Surrogate-model predictions

| compound | theory | separation work [J m-2] |
|---|---|---|
| PbI<sub>2</sub> (0001)/LaBr<sub>3</sub> (10-10) stack | ML-estimated r2SCAN+rVV10 | 0.18 |
| SrY<sub>2</sub>O<sub>4</sub> (001)/CuBS<sub>2</sub> (101) stack | ML-estimated r2SCAN+rVV10 | 0.96 |
| I-42d ZnGeAs2(110) on Fm-3m KBr(110) | ML-estimated r2SCAN+rVV10 | 0.27 |
| Fm-3m MnS(100) on Cmcm La3TaO7(001) | ML-estimated r2SCAN+rVV10 | 1.27 |
| Pr (0001)/Mo (110) stack | ML-estimated r2SCAN+rVV10 | 3.14 |
| CuTe (001)/Ir<sub>2</sub>Si (001) stack | ML-estimated r2SCAN+rVV10 | 1.12 |
| Im-3m V(110) on I4/mmm MoSi2(101) | ML-estimated r2SCAN+rVV10 | 4.62 |
| TiN (100)/NbC (100) stack | ML-estimated r2SCAN+rVV10 | 1.27 |